crystalline Mo3NbN4 on amorphous ZrO2 / ML-DFT (r2SCAN) (remark: a learned potential made the glass; this method failed a lab check) / EWF 3.78 eV
HgBAsS in R3m, (11-20) surface / ML-r²SCAN+rVV10 / valence band maximum below the vacuum level 5.29 eV
interface of GaPSb (Sb fraction 0.5) with AlGaAs (Al fraction 0.4375), (110) orientation, at the in-plane lattice constant of InP / ML-HSE06+SOC (remark: this method failed a lab check) / valence band offset ΔE$_v$ (positive if lower in Al$_{0.4375}$Ga$_{0.5625}$As) 0.41 eV
ordered Ga$_{0.25}$Al$_{0.75}$N in Cm / ML-DFT (r2SCAN) / effective mass of electrons 0.29 mₑ
Zn4Cu6Sn2Ge5Te3Se10 in Cmc21 / ML-hybrid DFT (HSE06) / predicted E$_g$ 0.87 eV
BeZnSi$_2$As$_4$ in I-4, Au$_\text{i}$, growth conditions giving the lowest defect formation energy / ML-r²SCAN with HSE06 band edges (remark: further charges may be stable) / energy of defect formation with the Fermi level at the gap centre 2.25 eV
BaMg2Bi2 in P-3m1, Nd on Bi's site / ML-r²SCAN+rVV10 with HSE06 band edges (remark: further charges may be stable; 4f levels left out) / (-/0) charge transition level above the VBM 0.65 eV
MgZrN$_2$ in R-3m, at T = 300 K / ML-DFT (r2SCAN) / phonon thermal conductivity of the isotopically pure crystal 16.0 W/m·K
(100) CaHfSe$_3$ surface in Cm / ML-r²SCAN+rVV10 / surface energy per unit area 0.49 J/m²
TiO(CO3) in Imma, Ti on O's site / ML-hybrid DFT (HSE06) (remark: further charges may be stable) / (-/0) charge transition level above the VBM 3.39 eV
V$_6$Cr$_5$Si in Immm / ML-DFT (r2SCAN) / predicted E$_g$ 0.00 eV
Ba$_3$GaAs$_3$ in Pnma / ML-r²SCAN+rVV10 / directionally averaged lattice thermal conductivity κ$_l$ at 300 K for a monoisotopic composition (Peierls–Boltzmann equation, r2SCAN) 1.23 W/m·K
C14H22O8P2As2 in P-1 / ML-r²SCAN+rVV10 / shear modulus 6.8 GPa
non-crystalline Si$_{0.057}$C$_{0.943}$:H (12 at.% H, 2.998 g/cc) / ML-r²SCAN+rVV10 (remark: a learned potential made the glass) / modulus of elasticity 568 GPa
tripotassium hexachloromolybdate in P2$_1$/c / ML-hybrid DFT (HSE06) / predicted E$_g$ 3.80 eV
BaCu$_2$(TeO$_3$)$_2$Cl$_2$ in P2$_1$ / ML-DFT (r2SCAN) / ΔE$_f$ -1.42 eV atom⁻¹